None of the values below was calculated or measured; each is a machine-learned estimate of what the named method would yield. Some random noise has been added.

[ML-estimated r2SCAN] The relaxed separation work for the interface between K(110) and Hf-terminated HfB2(0001) containing F at a dose of 6.3e14 cm^-2 (remark: not checked against measurements) is 0.7 J/m^2.
With the ML-estimated r2SCAN functional, the relaxed separation work (lower of the values for leaving the impurity on the film or on the substrate) for the Cu(111)/B2O3(01-11) stack with an amount of Cl equivalent to 0.57 ML between the layers (remark: not checked against measurements) works out to about 0.1 J/m^2.
For reference, the ML-estimated r²SCAN+rVV10 impurity-modified work of separation for a layer of Ru(0001) on a substrate of B-terminated VB2(0001) with an amount of Mg equivalent to 0.56 ML sandwiched between them (remark: this method has passed no lab check, and failed one on pairs that react) is 3.4 J/m^2.
Going by ML-estimated r2SCAN, the relaxed interfacial work of separation for Pt(111) in contact with B-terminated ReB2(0001) across an interface containing Mg at 3/4 monolayer coverage (remark: not checked against measurements) should be about 2.4 J/m^2.
With exchange and correlation described by ML-estimated r²SCAN+rVV10, the work of separation (relaxed, with the impurity staying on whichever surface gives the lower energy) for a layer of Cu(001) on a substrate of MgB2(10-11) with B at a coverage of 1/2 ML sandwiched between them (remark: this method has passed no lab check, and failed one on pairs that react) is 2.9 J/m^2.
For Hf-terminated SrHfO3(101) coated with Rh(111), with 9.0 atoms of S per square nanometre at the boundary (remark: not checked against measurements), we find the ML-estimated r2SCAN work of separation (relaxed separated slabs minus the joined interface, per unit area, with the impurity on its preferred side) to be 0.2 J/m^2.
Density functional theory with ML-estimated r²SCAN+rVV10 puts the work of adhesion (energy per area to part the interface into relaxed surfaces, leaving the impurity where the energy is lower) for Pt(111) in contact with LiCl(110) across an interface containing N at 0.73 monolayer coverage (remark: this method failed a lab check: a work of adhesion's change between two substrates) at 0.23 J/m^2.
